formula, method, remark, result
ZnSeTe (Te content 31.25%)/ZnMgS (Zn content 18.75%) interface (substrate: Zn0.5Mg0.5Se(110)), ML-HSE06 + SOC, this method failed a lab check, CBO (Zn0.1875Mg0.8125S − ZnSe0.6875Te0.3125) 0.3 eV
GaAsSb (Sb content 25%)/InAlSb (In content 18.75%) interface (substrate: InP(001)), ML-HSE06 + SOC, this method failed a lab check, CBO (In0.1875Al0.8125Sb − GaAs0.75Sb0.25) 0.5 eV
GaAsP (P content 75%)/GaAs interface (substrate: GaAs(110)), ML-HSE06 + SOC, this method failed a lab check, CBO (GaAs − GaAs0.25P0.75) -0.2 eV
AlGaN (Al content 31.25%)/InAlN (In content 12.5%) interface (substrate: In0.125Ga0.875N(0001)), ML-HSE06 + SOC, this method failed a lab check, CBO (In0.125Al0.875N − Al0.3125Ga0.6875N) 0.3 eV
In0.0625Ga0.9375N/In0.1875Al0.4375Ga0.375N on GaN(0001), ML-HSE06 + SOC, this method failed a lab check, CBO (In0.1875Al0.4375Ga0.375N − In0.0625Ga0.9375N) 0.1 eV
GaAsSb (Sb content 12.5%)/In0.125Ga0.875As0.625P0.375 interface (substrate: GaAs(001)), ML-HSE06 + SOC, this method failed a lab check, CBO (In0.125Ga0.875As0.625P0.375 − GaAs0.875Sb0.125) 0.1 eV
In0.125Al0.25Ga0.625Sb/AlAsSb (Sb content 75%) interface (substrate: GaSb(001)), ML-HSE06 + SOC, this method failed a lab check, CBO (AlAs0.25Sb0.75 − In0.125Al0.25Ga0.625Sb) 0.1 eV
AlAsP (P content 31.25%)/GaP interface (substrate: ZnSe(001)), ML-HSE06 + SOC, this method failed a lab check, CBO (GaP − AlAs0.6875P0.3125) 0.1 eV
In0.1875Ga0.8125As0.5Sb0.5/CdTe on CdTe(001), ML-HSE06 + SOC, this method failed a lab check, CBO (CdTe − In0.1875Ga0.8125As0.5Sb0.5) 0.8 eV
Ge/In0.0625Ga0.9375As0.8125P0.1875 interface (substrate: GaAs(110)), ML-HSE06 + SOC, this method failed a lab check, CBO (In0.0625Ga0.9375As0.8125P0.1875 − Ge) 0.0 eV
GaSb/Al0.1875Ga0.8125As0.8125Sb0.1875 interface (substrate: ZnSe0.1875Te0.8125(001)), ML-HSE06 + SOC, this method failed a lab check, CBO (Al0.1875Ga0.8125As0.8125Sb0.1875 − GaSb) -0.5 eV
Ge/AlAs0.5P0.4375Sb0.0625 interface (substrate: GaAs(001)), ML-HSE06 + SOC, this method failed a lab check, CBO (AlAs0.5P0.4375Sb0.0625 − Ge) -0.2 eV